Estimated by a model fitted to DFT

When a film of TiN(100) on V2B3(111) is calculated with ML-predicted r²SCAN+rVV10, the work of separation is 2.54 J/m².
When a film of RaF2(111) on PbTi3O7(001) is calculated with ML-predicted r²SCAN+rVV10, the work of separation is 1.72 J/m².
When Ga(010) on a ZnWO4(010) (wolframite type) substrate is calculated with ML-predicted r²SCAN+rVV10 (remark: this method failed a lab check: a work of adhesion's change between two substrates), the work of separation is 0.54 J/m².
We ran ML-predicted r²SCAN+rVV10 on a film of PdTe2(0001) on HgF2(111) (remark: this method failed a lab check: work of separation) and found that its work of separation is 0.8 J/m².
When a film of body-centered cubic W(100) on Ni3Sn4(20-1) is calculated with ML-predicted r²SCAN+rVV10, the work of separation is 3.91 J/m².
When I4/mmm VNi3(001) on Fd-3m LaRu2(100) is calculated with ML-predicted r²SCAN+rVV10, the work of separation is 4.04 J/m².
When Tl(0001) on a BaO-ended BaSnO3(001) (cubic perovskite type) substrate is calculated with ML-predicted r²SCAN+rVV10 (remark: this method failed a lab check: a work of adhesion's change between two substrates), the work of separation is 0.59 J/m².
When Cmcm CrB(010) on Pna21 BiInO3(110) is calculated with ML-predicted r²SCAN+rVV10 (remark: this method failed a lab check: work of separation), the work of separation is 1.76 J/m².
When a film of LaPb3(111) on hexagonal NbN(10-10) is calculated with ML-predicted r²SCAN+rVV10, the work of separation is 1.28 J/m².
When a film of BaAg5(10-10) on TaB2(10-11) is calculated with ML-predicted r²SCAN+rVV10, the work of separation is 1.62 J/m².
When a film of Mo5Ge3(100) on TiS3(10-1) is calculated with ML-predicted r²SCAN+rVV10 (remark: this method failed a lab check: work of separation), the work of separation is 1.63 J/m².
We ran ML-predicted r²SCAN+rVV10 on a film of rhombohedral BaTiO3(11-20) on Ga2Se3(010) and found that its work of separation is 1.08 J/m².
We ran ML-predicted r²SCAN+rVV10 on a film of TaVO5(010) on InN(0001)A and found that its work of separation is 1.8 J/m².
When R-3m Ba2PCl(10-14) on P-3m1 SnSe2(0001) is calculated with ML-predicted r²SCAN+rVV10, the work of separation is 0.65 J/m².
When Fm-3m PrH2(111) on Pm-3m NbIr3(100) is calculated with ML-predicted r²SCAN+rVV10, the work of separation is 3.56 J/m².
We ran ML-predicted r²SCAN+rVV10 on a film of LaZn5(10-10) on La2O2Te(102) (remark: this method failed a lab check: work of separation) and found that its work of separation is 1.32 J/m².
When a film of VN(100) on Mo3Te4(01-12) is calculated with ML-predicted r²SCAN+rVV10, the work of separation is 0.59 J/m².
We ran ML-predicted r²SCAN+rVV10 on Fm-3m NdS(100) on Pnma SrRuO3(100) and found that its work of separation is 2.27 J/m².
When a film of ScN(100) on ZnSb2O6(100) is calculated with ML-predicted r²SCAN+rVV10, the work of separation is 1.37 J/m².
When P63/mmc Dy(10-11) on P4/mmm TaRu(110) is calculated with ML-predicted r²SCAN+rVV10, the work of separation is 3.49 J/m².
We ran ML-predicted r²SCAN+rVV10 on a film of Ni3Si(100) on PbSe(100) (remark: this method failed a lab check: work of separation) and found that its work of separation is 2.19 J/m².
We ran ML-predicted r²SCAN+rVV10 on CuZn(110) on TiSi2(111) (C49 structure) (remark: this method has passed no lab check, and failed one on pairs that react) and found that its work of separation is 2.31 J/m².
When P63/mmc CrSb(10-10) on Fm-3m ZrN(100) is calculated with ML-predicted r²SCAN+rVV10, the work of separation is 1.48 J/m².
We ran ML-predicted r²SCAN+rVV10 on R-3c Ni3C(01-12) on Pm-3m LaB6(111) and found that its work of separation is 3.07 J/m².
We ran ML-predicted r²SCAN+rVV10 on Cmcm HfGe2(001) on Pm-3m Sc3InN(110) and found that its work of separation is 2.09 J/m².
We ran ML-predicted r²SCAN+rVV10 on a film of CoSi2(110) on NaTmS2(10-14) (remark: this method failed a lab check: work of separation) and found that its work of separation is 1.09 J/m².
When a film of YSF(10-10) on Cu3TaSe4(110) is calculated with ML-predicted r²SCAN+rVV10, the work of separation is 0.5 J/m².
When a film of Ru5Si3(100) on NaHoS2(10-14) is calculated with ML-predicted r²SCAN+rVV10 (remark: this method failed a lab check: work of separation), the work of separation is 1.5 J/m².
We ran ML-predicted r²SCAN+rVV10 on a film of SnO(001) on LaP(100) and found that its work of separation is 0.53 J/m².
When a film of WP2(010) on PbS(100) is calculated with ML-predicted r²SCAN+rVV10 (remark: this method failed a lab check: work of separation), the work of separation is 0.51 J/m².
We ran ML-predicted r²SCAN+rVV10 on Fd-3m HfMo2(111) on C2/m MnPS3(001) (remark: this method failed a lab check: work of separation) and found that its work of separation is 2.75 J/m².
We ran ML-predicted r²SCAN+rVV10 on a film of PbF2(111) on InSe(0001) [P-6m2] and found that its work of separation is 0.31 J/m².